ML-r2SCAN meta-GGA gives the (01-12) surface of Zr8C3N2 in R-3m a work function of 3.22 eV.
ML-r2SCAN meta-GGA predicts that the (10-12) surface of V2InN in P63/mmc has a work function of 3.82 eV.
ML-r2SCAN meta-GGA gives the (10$\bar{1}$3) trigonal WV$_{8}$Nb$_{3}$ surface in P3m1 a work function of 3.92 eV.
ML-r2SCAN meta-GGA gives the (1 2 1) orthorhombic FeMn$_{2}$GeC surface in Imma a work function of 4.41 eV.